Estimates, from a fitted model

# ML-estimated band gap [electron-volts]; ML-estimated CTE [10⁻⁶/K]
GdCd<sub>4</sub>Co<sub>3</sub>O<sub>10</sub> | 1.62 9.2
ZrSe1.73Te0.27 | 0.65 13.3
Sr<sub>2</sub>TeO<sub>5</sub> | 4.03 11.6
scandium tantalate | 5.13 4.8
FeTbS<sub>2</sub>Br | 1.53 13.3
K<sub>3</sub>NaSn<sub>3</sub>S<sub>8</sub> | 2.70 22.5
TeH<sub>3</sub>CCl<sub>1.2</sub>F<sub>1.8</sub> | 3.59 29.0
germanium monoxide | 1.97 15.5
Li2ZnSi0.5Ge0.5 | 0.95 21.7
Li<sub>7</sub>Mo<sub>2</sub>Br<sub>3</sub>O<sub>6</sub> | 2.56 23.0
YV<sub>2</sub>IO<sub>9</sub> | 2.72 9.6
CaHo<sub>2</sub>S<sub>4</sub> (space group Pnma) | 2.92 11.2
GaSe<sub>0.22</sub>O<sub>0.78</sub> | 2.76 8.4
YbNi3Sb6F39 | 4.25 21.5
Zn<sub>0.52</sub>Hg<sub>0.48</sub>Se | 0.82 5.6
Sn<sub>4</sub>Se<sub>3</sub>S<sub>0.8</sub>Zr<sub>0.2</sub> | 0.87 16.5
AlAs<sub>0.94</sub>Eu<sub>0.06</sub> | 1.82 4.7
Te0.1Be0.9 (space group P63/mmc) | 1.72 11.0
Ca<sub>2</sub>As<sub>0.04</sub>C<sub>0.96</sub> | 1.40 14.4
Rb<sub>2</sub>In<sub>2</sub>Br<sub>6</sub> | 2.70 30.9
H<sub>3</sub>PAg<sub>2</sub>Cl<sub>2</sub>O<sub>4</sub> | 4.09 23.1
RbNi<sub>2</sub>BI<sub>2</sub>O<sub>3</sub> | 2.88 17.6
RbLa<sub>2</sub>Cu<sub>3</sub>Se<sub>5</sub> | 1.63 17.9
Rb<sub>1.9</sub>K<sub>0.1</sub>HfF<sub>6</sub> | 9.72 28.6
F<sub>0.98</sub>O<sub>0.02</sub> | 4.73 40.6
Al4B5.7Ga0.3O15 (space group R3) | 7.26 6.9
Sb<sub>2</sub>Se<sub>0.5</sub>O<sub>2.5</sub> | 2.33 15.3
Cs3VW3O13 | 2.69 15.8
CdHg4TeSe4 | 0.39 4.6
Ag<sub>2</sub>ZnSn<sub>0.9</sub>Ge<sub>0.1</sub>S<sub>4</sub> | 2.00 6.0
LaLuSe<sub>3</sub> | 1.53 12.4
Zn0.55S0.48Ga0.45P0.52 | 2.60 6.5